Estimates from a network trained on simulations for known or invented materials (not calculations)

[ML-r2SCAN meta-GGA] ordered Ga2Sn0.25Si1.75O7 (P1): G = 68 GPa
[ML-r²SCAN+U] BCa30FeO32 (P4/mmm): G = 79 GPa
[ML-r2SCAN meta-GGA] intermetallic Pt2SnBi (Pmmn): G = 35 GPa
[ML-r²SCAN+rVV10] potassium gadolinium oxide KGdO2 (R-3m): G = 53 GPa
[ML-r2SCAN meta-GGA] In8Ir8Pr7TiZn16 (P4/mmm): G = 44 GPa
[ML-r2SCAN meta-GGA] lead thulium selenide PbTm2Se4 (Pnma): G = 27 GPa
[ML-r2SCAN meta-GGA] NbMo4 (R-3m): G = 116 GPa
[ML-r2SCAN meta-GGA] FeMg3 (Immm): G = 32 GPa
[ML-r2SCAN meta-GGA] intermetallic In2Ag3Bi2 (C2/m): G = 11 GPa
[ML-r²SCAN+rVV10] InAsSe4 (C2/m): G = 15 GPa
[ML-r²SCAN+rVV10] GeIr2Se5 (P2/m): G = 31 GPa
[ML-r2SCAN meta-GGA] EuMn9Ge2 (I41/amd): G = 52 GPa